## CeK2O8P2 (space group P2_1/c)
ML-DFT-r2SCAN results
effective mass of electrons: 48 m0

## C28H26Si4O4 (space group P-1)
ML-r²SCAN+rVV10 results
effective mass of electrons: 5.6 m0

## K2NaLu3O6 (potassium sodium lutetium oxide) (space group R3m)
ML-r²SCAN+rVV10 results
effective mass of electrons: 0.67 m0

## AgCrTiS4 (silver chromium titanium sulfide) (space group Cm)
ML-r²SCAN+rVV10 results
effective mass of electrons: 0.87 m0

## La3CaInS7 (lanthanum calcium indium sulfide) (space group P6_3)
ML-DFT-r2SCAN results
effective mass of electrons: 2.08 m0

## lead(II) tellurite (PbTeO3) (space group P2_1/c)
ML-DFT-r2SCAN results
effective mass of electrons: 0.95 m0

## SrPdO3 (strontium palladium oxide) (space group Pnma)
ML-r²SCAN+rVV10, without spin-orbit coupling, over all directions results
effective mass of electrons: 1.78 m0

## Cr6Cu2Ga2Ge3S18 (space group P2_1/m)
ML-DFT-r2SCAN results
effective mass of electrons: 2.16 m0

## PbZnCl4 (lead zinc chloride) (space group I4_1/amd)
ML-r²SCAN+rVV10 results
effective mass of electrons: 1.12 m0

## BrCeF2 (space group Cmcm)
ML-r²SCAN+U results
effective mass of electrons: 32 m0

## C8H24Cl2AuN4O8 (space group P-1)
ML-r²SCAN+rVV10 results
effective mass of electrons: 18.8 m0

## C5H5Ag2Cl2NS (space group P21/c)
ML-r²SCAN+rVV10 results
effective mass of electrons: 4.2 m0

## Mg2ScVBr9 (space group I41/amd)
ML-r²SCAN+U+rVV10 results
effective mass of electrons: 6.8 m0

## LiHg2ReN4 (space group Cm)
ML-DFT-r2SCAN results
effective mass of electrons: 0.60 m0

## BRbS4U (space group P2_1/m)
ML-r²SCAN+rVV10, without spin-orbit coupling, over all directions results
effective mass of electrons: 5.5 m0

## magnesium wolframate (MgWO4) (space group P2_1/c)
ML-DFT-r2SCAN results
effective mass of electrons: 0.88 m0

## Cl2K2O5 (space group P1)
ML-DFT-r2SCAN results
effective mass of electrons: 3.2 m0

## BEu2IN2 (space group P2_1/m)
ML-r²SCAN, without spin-orbit coupling, over all directions results
effective mass of electrons: 0.56 m0

## AlO5ScSi (space group Pbca)
ML-DFT-r2SCAN results
effective mass of electrons: 5.5 m0

## C9H8Cl3NO2 (space group P-1)
ML-r²SCAN+U results
effective mass of electrons: 6.5 m0

## ordered Hf0.5Zr0.5S3 (space group Pm)
ML-HSE06 with spin-orbit coupling where it matters, over all directions results
effective mass of electrons: 0.67 m0

## Y2ZnTiO6 (yttrium zinc titanium oxide) (space group P2_1/c)
ML-DFT-r2SCAN results
effective mass of electrons: 3.4 m0

## RbGa3Cl8 (rubidium gallium chloride) (space group C2/m)
ML-r²SCAN+rVV10 results
effective mass of electrons: 1.68 m0

## Ba2CdI6 (barium cadmium iodide) (space group R-3)
ML-r²SCAN+U+rVV10 results
effective mass of electrons: 0.62 m0